# Values estimated by a neural network for real and hypothetical materials

Compound; Symmetry; Case; Theory; E_vac − E_VBM [eV]
(100)-oriented Rb2HgAsSe4 surface; I-4; -; ML-r2SCAN; 4.96
(100)-oriented LiSrCuGeSe4 surface; I-4; -; ML-r2SCAN+rVV10; 5.30
(10-11)-oriented SrBe3O4 surface; P-62c; -; ML-r2SCAN; 4.79
CsTlBr3; Fm-3m; (111) surface; ML-r2SCAN+rVV10; 5.74
(141)-oriented BaSrVF7 surface; P21/c; -; ML-r2SCAN+rVV10; 4.77
(100)-oriented CsAgSc2S4 surface; P-1; -; ML-r2SCAN+rVV10; 3.53
(20-1)-oriented ScVWO7 surface; Cm; -; ML-r2SCAN+rVV10; 8.38
(210)-oriented GaV3O9 surface; Pmc21; -; ML-r2SCAN; 8.37